Estimated by a model fitted to DFT

surrogate r2SCAN+rVV10 predicts that Pm-3m VTc(111) on Pmmn Cu3Sn(001) has an ideal work of separation (W_sep) of 3.71 J/m2.

surrogate r2SCAN+rVV10 gives a molybdenum dioxide (010) [P2₁/c]/YAg (110) [Pm3̄m] junction an ideal work of separation (W_sep) of 2.58 J/m2.

surrogate r2SCAN+rVV10 predicts that a SrHg (110) [Pm3̄m]/FeCo (110) [Pm3̄m] junction has an ideal work of separation (W_sep) of 2.35 J/m2.

surrogate r2SCAN+rVV10 gives a neodymium oxysulfide (0001) [P3̄m1]/calcium sulfide (100) [Fm3̄m] junction an ideal work of separation (W_sep) of 0.58 J/m2.

surrogate r2SCAN+rVV10 gives Pm-3n Nb3Au(110) on P63/mmc VP(10-10) an ideal work of separation (W_sep) of 3.75 J/m2.

surrogate r2SCAN+rVV10 predicts that a neodymium oxide (0001) [P3̄m1]/InGaO₃ (0001) [P6₃/mmc] junction has an ideal work of separation (W_sep) of 1.36 J/m2.

surrogate r2SCAN+rVV10 predicts that a trinickel phosphide (100) [I4̄]/nickel subsulfide (101̄1) [R32] junction has an ideal work of separation (W_sep) of 2.22 J/m2.

surrogate r2SCAN+rVV10 gives a Zr₃AlN (010) [Cmcm]/sodium fluoride (100) [Fm3̄m] junction (remark: this method failed a lab check: work of separation) an ideal work of separation (W_sep) of 0.8 J/m2.

surrogate r2SCAN+rVV10 predicts that Cmcm CaAg(111) on Fm-3m Ir(111) has an ideal work of separation (W_sep) of 3.12 J/m2.

surrogate r2SCAN+rVV10 gives a Cs₂Se₃ (010) [Cmc2₁]/cesium chloride (100) [Pm3̄m] junction an ideal work of separation (W_sep) of 0.41 J/m2.

surrogate r2SCAN+rVV10 gives a cobalt monogermanide (100) [C2/m]/cobalt monosilicide (110) [P2₁3] junction an ideal work of separation (W_sep) of 3.25 J/m2.

surrogate r2SCAN+rVV10 predicts that a CuAu (110) [P4/mmm]/CuAl (101̄) [C2/m] junction has an ideal work of separation (W_sep) of 2.9 J/m2.

surrogate r2SCAN+rVV10 gives Fm-3m CoSi2(111) on C2/m Ni3Sn4(100) an ideal work of separation (W_sep) of 2.75 J/m2.

surrogate r2SCAN+rVV10 gives a Ti₅Al₂C₃ (0001) [R3̄m]/SnF₃ (111) [Fm3̄m] junction (remark: this method failed a lab check: work of separation) an ideal work of separation (W_sep) of 3.92 J/m2.

surrogate r2SCAN+rVV10 gives a strontium zirconate (100) [Pm3̄m]/barium peroxide (001) [I4/mmm] junction an ideal work of separation (W_sep) of 0.8 J/m2.

surrogate r2SCAN+rVV10 gives a copper aluminum ditelluride (110) [I4̄2d]/silica (011̄1) [P3₂21] junction an ideal work of separation (W_sep) of 1.15 J/m2.

surrogate r2SCAN+rVV10 predicts that a dimolybdenum nitride (101) [I4₁/amd]/thallium iodide (010) [Cmcm] junction (remark: this method failed a lab check: work of separation) has an ideal work of separation (W_sep) of 1.28 J/m2.

surrogate r2SCAN+rVV10 gives an YPt₂ (110) [Fd3̄m]/titanium disilicide (021) [Cmcm] junction an ideal work of separation (W_sep) of 3.61 J/m2.

surrogate r2SCAN+rVV10 gives Pm-3m ZrRu(110) on Pnma Nb2C(100) an ideal work of separation (W_sep) of 3.39 J/m2.

surrogate r2SCAN+rVV10 predicts that a niobium disilicide (0001) [P6₂22]/copper(I) iodide (111)B [F4̄3m] junction (remark: this method failed a lab check: work of separation) has an ideal work of separation (W_sep) of 1.25 J/m2.

surrogate r2SCAN+rVV10 predicts that a TmIn₃ (111) [Pm3̄m]/aluminum (111) [Fm3̄m] junction has an ideal work of separation (W_sep) of 1.6 J/m2.

surrogate r2SCAN+rVV10 gives a bismuth (0001) [R3̄m]/lanthanum niobate (010) [C2/c] junction (remark: this method failed a lab check: work of separation) an ideal work of separation (W_sep) of 0.35 J/m2.

surrogate r2SCAN+rVV10 gives Fd-3m HfMo2(111) on P63/mmc Ho(10-10) an ideal work of separation (W_sep) of 3.75 J/m2.

surrogate r2SCAN+rVV10 gives a gold (111) [Fm3̄m]/Ba₄Ta₂O₉ (0001) [P6₃/m] junction (remark: this method failed a lab check: work of separation) an ideal work of separation (W_sep) of 0.51 J/m2.